These calculated values have been blurred a little, so none is exact.

For a vacancy on the N sublattice in β-Si3N4 (P63/m, #176), the approximate HSE06 donor level (+/0) above E_v is about 2.64 eV.
Applied to the junction between β-Al1.25In0.5Ga0.25O3 and β-Ga2O3, pseudomorphic on β-Ga2O3(010) (remark: this method failed a lab check: barrier for holes), approximate dielectric-dependent hybrid+SOC gives the band offset VBM(β-Al1.25In0.5Ga0.25O3) − VBM(β-Ga2O3) as about 0.02 eV.
The approximate HSE06 prediction for the pair binding energy for neutral pair from neutral constituents (energy cost of separating the pair) of a defect pair of O-site F and O-site F in rutile GeO2 is about 0.0 eV.
In the approximate LDA (VASP, on a learned potential's structure, mesh ang: 40) description of a Σ3 (112) twin boundary in molybdenum with oxygen replacing the host atom at one spacious site per 2 boundary unit cells, the average segregation energy per defect is about 0.12 eV.
The approximate HSE06 value of the pair binding energy for (B_C–C_i)^- formed from B_C^- + C_i^0 (energy cost of separating the pair) for a defect pair of a C self-interstitial and a substitutional B dopant in cubic diamond (C) is about 0.37 eV.
